Estimated by a model fitted to DFT

{"compound": "bulk 2H-MoS2", "system": "As on S's site next to C on S's site", "method": "surrogate HSE06", "fixed-charge binding energy (q = 0) [eV]": 0.88}
{"compound": "ZrSiO4", "space_group": "I41/amd", "system": "Hf atom at an interstitial site with charge +2, zircon-type", "method": "ML-predicted r2SCAN", "rate-limiting migration barrier [eV]": 0.62}